# Learned estimates of DFT results for known or invented materials (not first-principles results)

When the (1 1 1) surface plane of Pr3Bi5 in Cmcm, No. 63 is calculated with ML-DFT-r2SCAN, the work function is 3.8 eV.
We ran ML-DFT-r2SCAN on the (001) surface of Ca2MgIn2 in P4/mbm and found that its work function is 3.2 eV.
When the (110) surface of MoRu in P4/mmm is calculated with ML-DFT-r2SCAN, the work function is 4.6 eV.
We ran ML-DFT-r2SCAN on the (1 1 0) surface plane of Pr4MgCo in P4/nbm, No. 125 and found that its work function is 2.9 eV.